Rough figures, taken from calculations and perturbed at random

* crystalline InGaZnO4, with Ga and Zn ordered in rows, nearest-neighbor pair of the Zn vacancy and a W_In substitution: approximate HSE06 (remark: the host may rearrange around v_Zn(0)) binding energy (positive if they attract) (between neutral defects) 4.97 eV
* zircon-type HfSiO4, Y on Hf's site next to Y on Hf's site: approximate HSE06 equilibrium binding energy at the conduction band's bottom -0.48 eV
* wurtzite ZnO, Ag_Zn substitutional defect and the Li_i defect on neighbouring sites: approximate HSE06 binding energy with the Fermi level at the valence band's top 0.4 eV
* anatase TiO2, nearest-neighbor pair of Y replacing a Ti atom and F at an O site: approximate HSE06 binding energy of the 0 complex 0.44 eV
* beta-Ga2O3 (C2/m), complex of an In atom occupying a Ga site and substitutional Li on the Ga sublattice: approximate HSE06 (remark: the host may rearrange around In_Ga–Li_Ga(+2)) fixed-charge binding energy (q = +2) 0.47 eV
* Si-I, Au substituting for Si next to substitutional N on the Si site: approximate HSE06 binding energy for E_F pinned at the conduction band's bottom 1.45 eV
* Hf0.5Zr0.5O2 in hafnia's polar orthorhombic form, with Hf and Zr in alternate (001) planes, Si_Hf-Sr_Hf complex: approximate HSE06 (remark: the host may rearrange around Si_Hf–Sr_Hf(0)) complex binding energy, Si_Hf(0) + Sr_Hf(0) → Si_Hf–Sr_Hf(0) 1.7 eV
* 3C-SiC (F-43m), B on Si's site next to O on C's site: approximate HSE06 stabilization energy of the pair in B_Si(-1) + O_C(+2) → B_Si–O_C(+1) 2.27 eV
* wurtzite AlN, O on N's site next to Si on Al's site: approximate HSE06 pair binding energy (O_N(-1) + Si_Al(+1) → O_N–Si_Al(0)) 1.37 eV
* bixbyite Y2O3, nearest-neighbor pair of an oxygen interstitial and silicon in place of one yttrium atom: approximate HSE06 (remark: the host may rearrange around Si_Y–O_i(+3)) binding energy of the +3 complex 1.04 eV
* Cu2O (Pn-3m), Cl_O substitutional defect adjacent to a single Zn atom replacing Cu: approximate HSE06 (remark: the host may rearrange around Cl_O–Zn_Cu(-2); the host may rearrange around Cl_O(-1)) reaction energy gain for Cl_O(-1) + Zn_Cu(-1) → Cl_O–Zn_Cu(-2) 1.27 eV
* zinc-blende GaAs, tin atom occupying a gallium site beside tin in place of one gallium atom: approximate HSE06 binding energy (positive if they attract) (between neutral defects) -0.1 eV
* monoclinic ZrO2, nearest-neighbor pair of a Ti_Zr substitution and a N atom occupying an O site: approximate HSE06 pair binding energy at total charge -1 0.24 eV
* α-Al2O3, vacancy on the O site beside Hf on the Al site: approximate HSE06 neutral complex dissociation energy 1.77 eV
* monoclinic HfO2, C in place of one O atom paired with Lu replacing a Hf atom: approximate HSE06 binding energy for C_O(+1) + Lu_Hf(-1) → C_O–Lu_Hf(0) 0.34 eV
* hexagonal GaN, S_N-F_i complex: approximate HSE06 (remark: the host may rearrange around S_N–F_i(+2); F_i can rearrange into a lower defect) fixed-charge binding energy (q = +2) -0.15 eV